Estimated by a model fitted to DFT

Q: What does estimated r2SCAN+rVV10 give for the Nb2O5(110)–Mg(0001) interface (remark: this method failed a lab check: a work of adhesion's change between two substrates)?
A: The W_sep is 1.48 J m-2.

Q: What does estimated r2SCAN+rVV10 give for orthorhombic Ca3Ti2O7(100) covered by cubic HfB12(100) (remark: this method failed a lab check: work of separation)?
A: The W_sep is 2.26 J m-2.

Task: estimate the estimated r2SCAN+rVV10 result for cubic La2Hf2O7(110) covered by tetragonal SrMoO4(112).
Answer: W_sep 0.78 J m-2

Task: estimate the estimated r2SCAN+rVV10 result for cubic MgAu(110) covered by orthorhombic CoB(001).
Answer: W_sep 2.66 J m-2

Q: What does estimated r2SCAN+rVV10 give for Tl(0001) on Nb2C(01−12) (anti-CdI2 structure) (remark: this method has passed no lab check, and failed one on pairs that react)?
A: The W_sep is 1.92 J m-2.

Task: estimate the estimated r2SCAN+rVV10 result for cubic Mo3Si(110) covered by tetragonal NbTe4(100).
Answer: W_sep 2.64 J m-2

Q: What does estimated r2SCAN+rVV10 give for orthorhombic ZrPtGe(001) covered by cubic Pt(111)?
A: The W_sep is 4.08 J m-2.

Q: What does estimated r2SCAN+rVV10 give for Pnma CoB(210) on Cmcm HfSi2(010)?
A: The W_sep is 4 J m-2.